A fitted model's guesses for possibly hypothetical materials (not simulated directly).

Calculations on a-SiBZrOxNy (Si:B:Zr = 69:21:10, O:N = 90:10) with ML-r2SCAN+rVV10 (remark: a learned potential made the glass) yield an E_form of -2.71 eV per atom.

With ML-r2SCAN+rVV10, we obtain for the Au(111)–RuO2(110) interface (remark: this method failed a lab check) a W_sep of 1.20 J/m².

Calculations on O vacancy diffusion in CaLaCoFeO6 (space group #7) (path: the easiest) with ML-r2SCAN+U on a learned potential's paths yield a migration barrier Em of 0.87 eV.

With ML-r2SCAN+rVV10, we obtain for a-Hf0.57Te0.43O2 (remark: a learned potential made the glass) a Young's modulus E of 81 GPa.

Calculations on the NiAl(110)–β-gallia-type Ga2O3(010) interface with ML-r2SCAN+rVV10 (remark: this method failed a lab check) yield a W_sep of 2.10 J/m².

With ML-r2SCAN with hybrid band edges, we obtain for an InGaAs2 channel with an a-Ta0.8Mg0.2O2.2 dielectric (remark: a learned potential made the glass; this method failed a lab check) a ΔEc (barrier for electrons) of 2.23 eV.

Calculations on a-Si0.45Al0.31Y0.24O1.725 with ML-r2SCAN+rVV10 (remark: a learned potential made the glass) yield a density ρ of 3.29 g/cc.

With ML-r2SCAN meta-GGA, we obtain for the amorphous SiO2/HfO2 interface modified by an oxide layer of 50 at.% B and 50 at.% Li on a cation basis (remark: a learned potential made the glass; this method failed a lab check; the HfO2 is largely crystalline) a change in threshold voltage of -0.714 V.